Estimated by a model fitted to DFT

1. HfO2 in Pca21, W on Hf's site next to Y on Hf's site: ML-HSE06 (remark: shallow levels aren't counted) transition level above valence band (+1/0) 3.18 eV
2. wurtzite AlN in P63mc, nearest-neighbour configuration of the Ni interstitial and As substituting for N: ML-predicted HSE06 (remark: shallow levels aren't counted) +3/+2 charge-state transition energy above the VBM 0.2 eV